Approximate values: calculated results with some random noise added.

This section concerns orthorhombic InVO<sub>4</sub>(001) with a hexagonal SrP(10-10) overlayer, whose VBO (film − the substrate) in approximate r2SCAN+rVV10 with HSE06 band edges is about 3.44 eV.
In the approximate r2SCAN+rVV10 with HSE06 band edges description of Fm-3m K2O(110) on Pnma YF3(010), the VBO (film − the substrate) is 3.90 eV.
Applied to rhombohedral ZnSnF<sub>6</sub>(01-12) with a tetragonal ZrO<sub>2</sub>(100) overlayer, approximate r2SCAN+rVV10 with HSE06 band edges gives the VBO (film − the substrate) as about 4.7 eV.
Checked the approximate r2SCAN+rVV10 with HSE06 band edges VBO (film − the substrate) for rhombohedral Sb<sub>2</sub>Te<sub>2</sub>Se(0001) with a tetragonal Ca<sub>2</sub>ZnN<sub>2</sub>(001) overlayer and got about -0.1 eV.
For InSe(0001) [P-6m2] with a cubic MgS(100) overlayer, the VBO (film − the substrate) at the approximate r2SCAN+rVV10 with HSE06 band edges level of theory is 0.09 eV.
Note that the approximate r2SCAN+rVV10 with HSE06 band edges VBO (film − the substrate) for half-Heusler ThNiSn(110) with a monoclinic TiS<sub>3</sub>(10-1) overlayer is about -0.33 eV.
